Neural-network predictions for materials that may not exist (not first-principles results):

compound, space group, method, theoretical maximum power conversion efficiency of a 0.5 μm thick solar cell from direct absorption [%]
As1 Rh1 Se1, "Pna21, orthorhombic", ML-r2SCAN+rVV10 shifted to the HSE06 gap, 18